Surrogate-model predictions

{"compound": "m-HfO₂", "system": "complex formed by Co at an interstitial site and Mg at the Hf position", "method": "surrogate hybrid DFT (HSE06)", "remark": "shallow levels aren't counted", "(−2/−3) CTL below the CBM [eV]": 0.14}